Machine-learning estimates.

Crystal & Symmetry & Theory & Remark & net magnetization [μB per atom] \\
\hline
Mo$_{4}$Bi$_{12}$Cd$_{3}$BeP$_{4}$ & Pmc2$_{1}$ & ML-r²SCAN+rVV10 & - & 0.000 \\
Pt$_{4}$Mo$_{5}$ intermetallic & I4/mmm & ML-r2SCAN meta-GGA & - & 0.000 \\
Au$_{2}$CoZrCaF$_{18}$ & P1 & ML-r2SCAN meta-GGA & - & 0.094 \\
chromium neptunium oxide (Cr$_{2}$Np$_{7}$O$_{16}$) & P42$_{1}$2 & ML-r²SCAN+U & - & 0.993 \\
FeOHF$_{2}$ & I4$_{1}$/amd & ML-HSE06 hybrid DFT & - & 0.000 \\
KGeB$_{3}$ & R$\bar{3}$m & ML-r2SCAN meta-GGA & - & 0.000 \\
CdHo5Ca2O12 & R3 & ML-r2SCAN meta-GGA & 4f moments left out & 0.077 \\
Zr2Co6B & Fm-3m & ML-revTPSS & - & 0.154 \\
Li3Pd3Ge & R3m & ML-r²SCAN+rVV10 & - & 0.000 \\
Ti$_{4}$Al$_{7}$W intermetallic & Cmc2$_{1}$ & ML-r2SCAN meta-GGA & - & 0.001 \\
Pd3Si & P63/mmc & ML-r2SCAN meta-GGA & - & 0.000 \\
Pa2AlCo3SiRu3 & P4mm & ML-DFT (PBEsol) & - & 0.005 \\
SiWS$_{12}$O$_{40}$ & C2/m & ML-r2SCAN meta-GGA & - & 0.006 \\
Co$_{5}$Be$_{4}$Sn intermetallic & P4/mmm & ML-r2SCAN meta-GGA & - & 0.001 \\
silver vanadium oxide (Ag$_{2}$VO$_{4}$) & Fddd & ML-r2SCAN meta-GGA & - & 0.069 \\
gold titanium telluride (AuTi$_{3}$Te$_{6}$) & P$\bar{3}$m1 & ML-r2SCAN meta-GGA & - & 0.005 \\
strontium cobalt aluminum germanide (Sr$_{3}$CoAl$_{3}$Ge$_{2}$) & P$\bar{6}$2m & ML-r2SCAN meta-GGA & - & 0.001 \\
tungsten tin oxide (W$_{2}$SnO) & P6$_{3}$/mmc & ML-r2SCAN meta-GGA & - & 0.000 \\
cadmium indium platinum nitride (CdIn$_{3}$PtN$_{5}$) & C222$_{1}$ & ML-r2SCAN meta-GGA & - & 0.000 \\
Cs2LaReN4 & Pmn21 & ML-r2SCAN meta-GGA & - & 0.000 \\
LiAg3S2 & P21/c & ML-r2SCAN meta-GGA & - & 0.000 \\
ordered Sc$_{2}$Mo$_{0.5}$W$_{0.5}$N$_{4}$ & C2 & ML-r2SCAN meta-GGA & - & 0.000 \\
Zn3PtO5 & Pmma & ML-HSE06 hybrid DFT & - & 0.000 \\
SrLaMn2O6 & R-3m & ML-r²SCAN+U & - & 0.698 \\
cesium manganese protactinium oxide (Cs$_{2}$Mn$_{2}$PaO$_{6}$) & Cc & ML-r²SCAN+U & - & 0.009 \\
vanadium copper carbide (V$_{7}$CuC$_{6}$) & R3m & ML-r2SCAN meta-GGA & - & 0.001 \\
barium indium ruthenium oxide (Ba$_{2}$InRuO$_{6}$) & P$\bar{3}$m1 & ML-r2SCAN meta-GGA & - & 0.000 \\
strontium yttrium platinum oxide (Sr$_{2}$YPtO$_{6}$) & Fm$\bar{3}$m & ML-r2SCAN meta-GGA & - & 0.099 \\
Nb$_{2}$Co$_{3}$Rh intermetallic & P6$_{3}$/mmc & ML-r2SCAN meta-GGA & - & 0.243 \\
GeMo$_{6}$S$_{8}$ & R$\bar{3}$ & ML-r²SCAN+rVV10 & - & 0.000 \\
Cu$_{2}$GaRu$_{4}$Au$_{3}$Li$_{10}$Sb$_{10}$ & C2 & ML-HSE06 hybrid DFT & - & 0.000 \\
PbSbO2F & I4mm & ML-HSE06+D3 & - & 0.000 \\